Estimated by a model fitted to DFT

{"formula": "ZnTe", "case": "Cr diffusing interstitially, q = +3", "xc": "surrogate r2SCAN", "migration barrier [eV]": 1.13}
{"formula": "rutile GeO2", "sg": "P4_2/mnm", "case": "V_O-mediated C_O diffusion, q = 0", "xc": "ML-r2SCAN", "migration barrier [eV]": 2.85}
{"formula": "anatase TiO2", "sg": "I4_1/amd", "case": "H diffusing interstitially, q = -1", "xc": "estimated r2SCAN", "migration barrier [eV]": 0.63}
{"formula": "W", "case": "V_W-mediated As_W diffusion", "xc": "surrogate r2SCAN", "migration barrier [eV]": 2.09}